Provenance: each value below was estimated by a machine-learned model emulating the named method, and none was calculated or measured. Some random noise has been added.

Surrogate HSE06 | Ge (Fd-3m) containing a single N interstitial attached to a vacancy decorated with one B on adjacent substitutional sites (remark: all defects neutral) | interstitial-to-cluster binding energy | 3.4 eV
We report the surrogate HSE06 binding energy (separated minus paired, all defects neutral) for Sn on a host lattice site adjacent to substitutional Li on the Ge site in Ge (Fd-3m) as 0.56 eV.
Density functional theory with surrogate r2SCAN+rVV10 puts the separation energy per unit area (after relaxation, impurity kept on the side that minimizes the energy) for Al(111) on antifluorite-type Li2O(111) with 1/3 ML of H between them (remark: this method failed a lab check: a work of adhesion's change between two substrates) at 0.4 J/m².
What does surrogate r2SCAN give for the interfacial segregation energy (energy at the preferred interface site, taking the semiconductor interior as zero) of substitutional Se on the Si site at the TiIr3/Si(001) interface (remark: an idealized interface)? -1.8 eV.
Property: neutral-pair binding energy (positive when the pair is more stable than its separate neutral parts); system: the Cd_Be substitutional defect and Sb substituting for Be in adjacent positions in the BeO lattice; surrogate HSE06 value: about 0.68 eV.
Density functional theory with surrogate HSE06 puts the neutral-state binding energy for the Ge_Ca substitutional defect and a single Nb interstitial on neighbouring sites in CaF2 (Fm-3m) at 1.9 eV.
Based on surrogate r2SCAN, the best-site segregation energy (interface minus semiconductor interior) for interstitial Cl placed at the Yb-on-Si(111) interface (remark: an idealized interface) is estimated at -4.4 eV.
Modelling an interstitial Cu atom immediately neighbouring one P atom in place of a host Si atom in SiGe (F-43m) with surrogate HSE06, one finds that the binding energy (neutral pair relative to its separate neutral parts, positive if bound) is about 0.13 eV.
Our surrogate HSE06 estimate of the neutral-pair binding energy (positive when the pair is more stable than its separate neutral parts) for the nearest-neighbour pair of F on the Mo sublattice and one Ag atom adsorbed on the sheet in monolayer MoTe2 is about 2.3 eV.
Evaluating the interstitial trapping energy for the F interstitial bound to the vacancy-dopant cluster C3V in Ge (remark: all defects neutral) with surrogate HSE06 gives 2.62 eV.
Property: binding energy (energy released when two neutral defects form a neutral pair); system: a complex of a vacancy left by a missing C atom and one W atom in an interstitial position at nearest-neighbour separation in 4H-SiC; surrogate HSE06 value: about 4.6 eV.
